Machine-learning estimates (not simulated directly):

amorphous Si79Y11Ta10 oxynitride with 25% N by an ML model of a learned potential → dens. 3.38 g cm⁻³
interface of ZnCdSe (6.25% Zn) with InGaAs (31.25% In), (001) orientation, at the in-plane lattice constant of InP by ML-HSE06 with spin–orbit coupling (remark: this method failed a lab check) → valence band discontinuity ΔE$_{v}$ (positive if higher in Zn$_{0.0625}$Cd$_{0.9375}$Se) -0.79 eV
P$_{2}$TeS$_{6}$ [R3, #146], As substituting for S (As$_{\mathrm{S}}$) by ML-HSE06 (remark: further charges may be stable) → trap level E$_{t}$ − E$_{v}$ (0/-) 0.90 eV
interface of AlGaN (81.25% Al) with InN, (0001) orientation, at the in-plane lattice constant of GaN by ML-HSE06 with spin–orbit coupling (remark: this method failed a lab check) → conduction band discontinuity ΔE$_{c}$ (positive if higher in InN) -1.58 eV
In$_{2}$MoO$_{10}$W$_{2}$ [P2$_{1}$/c, #14], Mg substituting for In (Mg$_{\mathrm{In}}$), at the defect's most favorable μ limit by ML-r2SCAN+rVV10 with HSE06 band edges (remark: further charges may be stable) → formation energy ΔE$_{f}$ with the Fermi level at the center of the bandgap 0.90 eV
Fm-3m HfO2(111) on Fm-3m Rb2TeCl6(111) by ML-r2SCAN+rVV10 with HSE06 band edges → valence band discontinuity ΔE$_{v}$ (positive if higher in HfO$_{2}$) -0.43 eV
Au$_{5}$PdCa(001) [I$\bar{4}$m2, #119] by ML-r2SCAN+rVV10 → specific surface energy 1.29 J/m^2
Ba2NpMoO6 [C2/m], (201) surface, from the bulk band edges by ML-r2SCAN → ionization energy 2.79 eV
MoS$_{2}$ [R3m, #160], N substituting for S (N$_{\mathrm{S}}$) by ML-DD-RSH-CAM (remark: further charges may be stable) → trap level E$_{t}$ − E$_{v}$ (+/0) 0.01 eV
Cr solute in Cu at 450 K by ML-r2SCAN → grain boundary segregation free energy -0.31 eV
Ba8CaScAlZn [I4/mmm] by ML-r2SCAN → ΔE$_{f}$ -0.02 eV atom⁻¹
Zn$_{3}$Be$_{3}$NpLi$_{8}$O$_{12}$ [R$\bar{3}$, #148], H in an interstitial position (H$_{\mathrm{i}}$) by an ML model of the study of a defect (r2SCAN, against HSE06's band edges) (remark: further charges may be stable) → defect formation energy at mid-gap under the most favorable growth conditions 1.19 eV
AgMg$_{4}$C$_{3}$ [P6$_{3}$/mmc, #194] by ML-r2SCAN → bulk resistivity at room temperature 16.3 micro-ohm cm
AlNb3O6 [P-1] by ML-r2SCAN → predicted band gap E$_{g}$ 0.13 eV
CdAgKS$_{2}$(310) [P2/c, #13] by ML-r2SCAN+rVV10 → ionization energy 4.88 eV
BaNa$_{2}$O$_{2}$ [P$\bar{3}$m1, #164] by ML-r2SCAN → G-modulus 34.5 GPa
SnAl$_{4}$Se$_{7}$ [Pc, #7], Mg substituting for Al (Mg$_{\mathrm{Al}}$) by ML-HSE06 (remark: further charges may be stable) → trap level E$_{t}$ − E$_{v}$ (0/-) 0.63 eV
amorphous NbYO$_{x}$N$_{y}$ (Nb:Y = 76:24, O:N = 83:17) by ML-r2SCAN+rVV10 (remark: a learned potential made the glass) → dens. 4.99 g cm⁻³
Cd2Bi10O17 [Cm] by ML-r2SCAN+rVV10 → effective mass of electrons 0.81 mₑ
AuPtPd$_{2}$ [P4/mmm, #123] by ML-r2SCAN → G-modulus 48.2 GPa
C$_{14}$H$_{20}$N$_{2}$AgO$_{2}$P [Cc, #9], neutral N vacancy (V$_{\mathrm{N}}$), N-rich limit by ML-r2SCAN+rVV10 → formation energy 2.23 eV
Ba24Sr4Mn15Cr5 [Immm] by ML-r2SCAN → plasma energy ħω_p 1.08 eV
monolayer α-In2Se3 (tetrahedral In down) on TaS2 by ML-r2SCAN+rVV10 → ideal work of separation (unrelaxed) 0.25 J/m^2
Sc4NbP5 [P63/mmc], (20-21) surface by ML-r2SCAN+rVV10 → specific surface energy 1.63 J/m^2
hexagonal GaN (10$\bar{1}$0)/Nb$_{3}$Te (100) junction by ML-r2SCAN+rVV10 (remark: this method failed a lab check) → work of separation W$_{sep}$ 3.10 J/m^2
F-43m InP(110) on P42/nmc ZrO2(001) by ML-r2SCAN+rVV10 with HSE06 band edges → valence band discontinuity ΔE$_{v}$ (positive if higher in InP) 3.21 eV
Ta$_{3}$InN$_{4}$(111) [Pmma, #51] by ML-r2SCAN → specific surface energy 1.37 J/m^2
La$_{3}$AuCu$_{4}$Ba$_{2}$ [P$\bar{4}$m2, #115] by ML-r2SCAN → plasma energy ħω_p 2.77 eV
amorphous LaYO$_{x}$N$_{y}$ (La:Y = 65:35, O:N = 87:13) by ML-r2SCAN (remark: a learned potential made the glass) → predicted bandgap energy with band tails included 2.70 eV
Co$_{2}$FeAl (110)/Ca$_{2}$AsI (10$\bar{1}$4) junction by ML-r2SCAN+rVV10 (remark: this method failed a lab check) → work of separation W$_{sep}$ 1.27 J/m^2
PbTe$_{8}$Se$_{7}$O$_{32}$(101) [P1, #1], from the bulk band edges by ML-HSE06 → ionization energy 7.16 eV
NiBe$_{3}$Sr$_{8}$O$_{12}$ [R$\bar{3}$c, #167] by ML-r2SCAN+U+rVV10 → ΔE$_{f}$ -2.94 eV atom⁻¹